ML-HSE06 gives Pdᵢ in Pa₂PdS₆ (C2/m, no. 12) (remark: further charges may be stable) a transition level above valence band (+1/0) of 0.71 eV.
ML-DD-RSH-CAM gives v_Li in LiGaSi₂O₆ clinopyroxene (C2/c, no. 15) (remark: further charges may be stable) a transition level above valence band (+1/0) of 1.24 eV.
ML-HSE06 predicts that Sb_N in LiBeN (P2₁/c, no. 14) (remark: further charges may be stable) has a transition level above valence band (+1/0) of 1.10 eV.
ML-r2SCAN with HSE06 band edges predicts that P_Se in Sc₂Se₃ (P1̄, no. 2) (remark: further charges may be stable) has a transition level above valence band (+1/0) of 0.10 eV.
ML-HSE06 predicts that Se on Li's site in CsLiHfSe3 (P21/m) (remark: further charges may be stable) has a transition level above valence band (+1/0) of 0.97 eV.
ML-HSE06 gives Mg_La in La₄C₃ (I4̄3d, no. 220) (remark: further charges may be stable) a transition level above valence band (+1/0) of 0.12 eV.
ML-HSE06 predicts that V on Ca's site in BaCa5Te6 (C2/m) (remark: further charges may be stable) has a transition level above valence band (+1/0) of 0.42 eV.
ML-HSE06 predicts that Si_Ga in AgGa₂AsSe₂ (I4̄m2, no. 119) (remark: further charges may be stable) has a transition level above valence band (+1/0) of 0.90 eV.
ML-HSE06 predicts that Cl_O in Ba₂ZnO₃ (C2/c, no. 15) (remark: further charges may be stable) has a transition level above valence band (+1/0) of 4.05 eV.
ML-HSE06 gives F on Te's site in Ga2Te3 (Cmc21) (remark: further charges may be stable) a transition level above valence band (+1/0) of 0.65 eV.
ML-HSE06 predicts that Ti_Sn in TiSn₆O₈ (F4̄3m, no. 216) (remark: further charges may be stable) has a transition level above valence band (+1/0) of 1.63 eV.
ML-HSE06 predicts that Pm on Sr's site in Sr2ScGaS5 (Cmc21) (remark: further charges may be stable; 4f levels left out) has a transition level above valence band (+1/0) of 2.84 eV.